* AgCrHfSe4 [Imma]: ML-r²SCAN+rVV10 bulk modulus 71 GPa